Estimated by a model fitted to DFT

ML-predicted HSE06 predicts that the nearest-neighbour pair of an interstitial N atom and C on the Al sublattice in α-Al2O3 (remark: shallow levels aren't counted) has a ε(+3/+2) − E_V of 1.11 eV.